{"formula": "I4/mmm Pa(110) on I41/amd BaCu2O2(112)", "xc": "ML-r²SCAN+rVV10 with HSE06 band edges", "remark": "this method failed a lab check", "n-type barrier height [eV]": 0.37}
{"formula": "cubic YP(100) contact on orthorhombic PdS2(001)", "xc": "ML-r²SCAN+rVV10 with HSE06 band edges", "remark": "this method failed a lab check", "n-type barrier height [eV]": 0.20}
{"formula": "hexagonal Pd2Si(0001) contact on cubic SrTiO3(100)", "xc": "ML-r²SCAN+rVV10 with HSE06 band edges", "remark": "this method failed a lab check", "n-type barrier height [eV]": 0.30}
{"formula": "hexagonal TaSi2(10-10) contact on tetragonal CdZnTe2(001) [zincblende (100)]", "xc": "ML-r²SCAN+rVV10 with HSE06 band edges", "remark": "this method failed a lab check", "n-type barrier height [eV]": 0.72}
{"formula": "Cmcm ZrSi(111) on I-42d AgInTe2(001)", "xc": "ML-r²SCAN+rVV10 with HSE06 band edges", "remark": "this method failed a lab check", "n-type barrier height [eV]": 0.39}
{"formula": "orthorhombic NiGe(101) contact on trigonal CaMg2N2(0001)", "xc": "ML-r²SCAN+rVV10 with HSE06 band edges", "remark": "this method failed a lab check", "n-type barrier height [eV]": 2.15}
{"formula": "tetragonal Nb3Si2(111) contact on rhombohedral Bi2Te3(0001)", "xc": "ML-r²SCAN+rVV10 with HSE06 band edges", "remark": "this method failed a lab check", "n-type barrier height [eV]": -0.60}
{"formula": "tetragonal Mo2N(001) contact on trigonal Hf2N2S(01-11)", "xc": "ML-r²SCAN+rVV10 with HSE06 band edges", "remark": "this method failed a lab check", "n-type barrier height [eV]": 0.28}
{"formula": "I4/mcm Ta2B(101) on P63/mmc MoS2(0001)", "xc": "ML-r²SCAN+rVV10 with HSE06 band edges", "remark": "this method failed a lab check", "n-type barrier height [eV]": 0.55}
{"formula": "hexagonal C(0001) contact on cubic AlSb(110)", "xc": "ML-r²SCAN+rVV10 with HSE06 band edges", "remark": "this method failed a lab check", "n-type barrier height [eV]": 0.94}
{"formula": "Cmc21 MoP2(010) on Cmcm CaPtO3(010), fit 2", "xc": "ML-r²SCAN+rVV10 with HSE06 band edges", "remark": "this method failed a lab check", "n-type barrier height [eV]": 1.38}
{"formula": "P4/nmm HfSiS(001) on P21/c BaO2H2(10-1)", "xc": "ML-r²SCAN+rVV10 with HSE06 band edges", "remark": "this method failed a lab check", "n-type barrier height [eV]": 4.09}
{"formula": "rhombohedral Y2C(0001) contact on cubic Sc2O3(110)", "xc": "ML-r²SCAN+rVV10 with HSE06 band edges", "remark": "this method failed a lab check", "n-type barrier height [eV]": 0.88}
{"formula": "cubic Ni3Ge(110) contact on rhombohedral InSe(0001)", "xc": "ML-r²SCAN+rVV10 with HSE06 band edges", "remark": "this method failed a lab check", "n-type barrier height [eV]": 0.24}
{"formula": "tetragonal TaAs(001) contact on TiO2(101) [I4_1/amd]", "xc": "ML-r²SCAN+rVV10 with HSE06 band edges", "remark": "this method failed a lab check", "n-type barrier height [eV]": 0.12}
{"formula": "hexagonal NbSe2(0001) contact on tetragonal GeO2(100)", "xc": "ML-r²SCAN+rVV10 with HSE06 band edges", "remark": "this method failed a lab check", "n-type barrier height [eV]": 0.32}
{"formula": "tetragonal W5Si3(110) contact on tetragonal BaCu2O2(001)", "xc": "ML-r²SCAN+rVV10 with HSE06 band edges", "remark": "this method failed a lab check", "n-type barrier height [eV]": 0.75}
{"formula": "tetragonal Nb4O5(201) contact on trigonal MgCl2(0001)", "xc": "ML-r²SCAN+rVV10 with HSE06 band edges", "remark": "this method failed a lab check", "n-type barrier height [eV]": 1.12}
{"formula": "cubic NiMnSb(110) contact on tetragonal ThOTe(001)", "xc": "ML-r²SCAN+rVV10 with HSE06 band edges", "remark": "this method failed a lab check", "n-type barrier height [eV]": -0.16}
{"formula": "hexagonal AlB2(10-12) contact on tetragonal LaCuOSe(102)", "xc": "ML-r²SCAN+rVV10 with HSE06 band edges", "remark": "this method failed a lab check", "n-type barrier height [eV]": 1.62}
{"formula": "Pm-3m AuZn(110) on R-3c LaAlO3(01-12)", "xc": "ML-r²SCAN+rVV10 with HSE06 band edges", "remark": "this method failed a lab check", "n-type barrier height [eV]": 2.44}
{"formula": "orthorhombic HfSi(110) contact on tetragonal PtS(112)", "xc": "ML-r²SCAN+rVV10 with HSE06 band edges", "remark": "this method failed a lab check", "n-type barrier height [eV]": 0.73}
{"formula": "cubic Nb(110) contact on trigonal BaZnO2(0001), lattice match 2", "xc": "ML-r²SCAN+rVV10 with HSE06 band edges", "remark": "this method failed a lab check", "n-type barrier height [eV]": 0.60}
{"formula": "cubic Ag(110) contact on orthorhombic BaCl2(001)", "xc": "ML-r²SCAN+rVV10 with HSE06 band edges", "remark": "this method failed a lab check", "n-type barrier height [eV]": 2.45}
{"formula": "P21/m NbSe3(001) on Fm-3m MgO(100)", "xc": "ML-r²SCAN+rVV10 with HSE06 band edges", "remark": "this method failed a lab check", "n-type barrier height [eV]": 5.15}
{"formula": "trigonal TiSe2(0001) contact on cubic BeSe(110)", "xc": "ML-r²SCAN+rVV10 with HSE06 band edges", "remark": "this method failed a lab check", "n-type barrier height [eV]": 2.29}
{"formula": "orthorhombic TiGe2(010) contact on tetragonal GeO2(101)", "xc": "ML-r²SCAN+rVV10 with HSE06 band edges", "remark": "this method failed a lab check", "n-type barrier height [eV]": 0.45}
{"formula": "cubic LaB6(111) contact on tetragonal MgSb2O6(001)", "xc": "ML-r²SCAN+rVV10 with HSE06 band edges", "remark": "this method failed a lab check", "n-type barrier height [eV]": 0.27}
{"formula": "Fm-3m Cu(110) on I41/a BaAu2O4(112)", "xc": "ML-r²SCAN+rVV10 with HSE06 band edges", "remark": "this method failed a lab check", "n-type barrier height [eV]": 1.27}
{"formula": "tetragonal TaAs(101) contact on rhombohedral InSe(0001)", "xc": "ML-r²SCAN+rVV10 with HSE06 band edges", "remark": "this method failed a lab check", "n-type barrier height [eV]": 0.22}
{"formula": "tetragonal MoO2(101) contact on orthorhombic PtO2(110)", "xc": "ML-r²SCAN+rVV10 with HSE06 band edges", "remark": "this method failed a lab check", "n-type barrier height [eV]": 0.93}
{"formula": "orthorhombic PdSi(011) contact on rhombohedral InSe(0001)", "xc": "ML-r²SCAN+rVV10 with HSE06 band edges", "remark": "this method failed a lab check", "n-type barrier height [eV]": -0.12}